ML-r2SCAN predicts that the (100) surface of Bi2 Br1 La1 O4 [P4/mmm] has an ionization potential of 5.9 eV.
ML-r2SCAN+U gives I1 Na1 Ni2 O6 [R3̄] (remark: without LO-TO splitting) a highest zone-center phonon frequency of 696 cm⁻¹.